A fitted model's guesses (not calculations).

With ML-r2SCAN+rVV10, we obtain for a (100)-oriented L12 Ni<sub>3</sub>Si surface a γ<sub>surf</sub> of 2.90 J/m^2.